These calculated values have been blurred a little, so none is exact

{"compound": "4H-SiC", "system": "Mg_Si-Sc_Si pair", "method": "approximate HSE06", "binding energy for E_F pinned at the conduction band's bottom [eV]": -0.98}
{"compound": "zinc-blende GaAs", "space_group": "F-43m", "system": "Si_As-V_Ga complex", "method": "approximate HSE06", "remark": "Si_As–v_Ga(0) can rearrange into a lower defect; Si_As–v_Ga can rearrange into a lower defect; v_Ga can rearrange into a lower defect", "charge-conserving binding energy for Si_As(-1) + v_Ga(0) + h⁺ → Si_As–v_Ga(0) [eV]": 1.66}
{"compound": "CuAu-I ordered InGaAs2", "space_group": "P-4m2", "system": "Si_In substitution paired with a Te_As substitution, an ordered alloy", "method": "approximate HSE06", "defect-pair binding energy for Si_In(+1) + Te_As(+1) → Si_In–Te_As(+2) [eV]": -0.44}
{"compound": "α-Al2O3", "system": "F_O-V_Al complex", "method": "approximate HSE06", "remark": "v_Al can rearrange into a lower defect", "binding energy (attraction positive) for F_O(+1) + v_Al(-3) → F_O–v_Al(-2) [eV]": 1.44}
{"compound": "ferroelectric orthorhombic HfO2", "system": "C_O-Y_Hf pair", "method": "approximate HSE06", "binding energy for C_O(0) + Y_Hf(-1) → C_O–Y_Hf(-1) [eV]": 0.59}
{"compound": "orthorhombic Si2N2O", "system": "complex of B at a site normally held by Si and a single B atom replacing Si at nearest-neighbour separation", "method": "approximate HSE06", "remark": "the host may rearrange around B_Si–B_Si(0)", "energy released by the reaction B_Si(0) + B_Si(0) → B_Si–B_Si(0) [eV]": 1.5}
{"compound": "diamond cubic Si", "space_group": "Fd-3m", "system": "complex of Ge in place of one Si atom and a N interstitial", "method": "approximate HSE06", "binding energy with pair and constituents neutral [eV]": -0.1}
{"compound": "diamond-cubic Ge", "space_group": "Fd-3m", "system": "Sb substituting for Ge beside Sb substituting for Ge", "method": "approximate HSE06", "binding energy in the neutral charge state [eV]": 0.21}
{"compound": "rock-salt MgO", "system": "Ti_Mg-H_i complex", "method": "approximate HSE06", "reaction energy gain for Ti_Mg(0) + H_i(+1) → Ti_Mg–H_i(+1) [eV]": 0.1}
{"compound": "monoclinic ZrO2", "space_group": "P21/c", "system": "C on O's site next to Ca on Zr's site", "method": "approximate HSE06", "pair binding energy (C_O(0) + Ca_Zr(-2) → C_O–Ca_Zr(-2)) [eV]": 0.27}
{"compound": "wurtzite AlN", "space_group": "P63mc", "system": "nearest-neighbour configuration of a vacancy left by a missing Al atom and substitutional Ca on the Al site", "method": "approximate HSE06", "remark": "Ca_Al–v_Al can rearrange into a lower defect; v_Al can rearrange into a lower defect", "binding energy of the pair in charge state -2 [eV]": 0.03}
{"compound": "beta-Ga2O3", "space_group": "C2/m", "system": "complex of beryllium in place of one gallium atom and interstitial hydrogen", "method": "approximate HSE06", "binding energy (positive if they attract) (Be_Ga(-1) + H_i(+1) → Be_Ga–H_i(0)) [eV]": 1.2}
{"compound": "α-quartz SiO2", "system": "substitutional Al on the Si site directly beside substitutional Hf on the Si site", "method": "approximate HSE06", "remark": "the host may rearrange around Al_Si–Hf_Si(+1)", "binding energy (positive if they attract) (Al_Si(+1) + Hf_Si(0) → Al_Si–Hf_Si(+1)) [eV]": 0.16}
{"compound": "hafnon (HfSiO4)", "system": "Si occupying one Hf site immediately neighbouring the H interstitial", "method": "approximate HSE06", "energy released by the reaction Si_Hf(+1) + H_i(+1) → Si_Hf–H_i(+2) [eV]": 0.67}
{"compound": "hexagonal La2O3", "system": "O interstitial next to substitutional Si on the La site", "method": "approximate HSE06", "binding energy (positive if they attract) (between neutral defects) [eV]": 2.82}
{"compound": "β-Si3N4", "system": "single O interstitial as a nearest neighbour of C at a site normally held by Si", "method": "approximate HSE06", "remark": "C_Si–O_i(0) can rearrange into a lower defect; C_Si–O_i can rearrange into a lower defect", "charge-neutral pair binding energy [eV]": 1.65}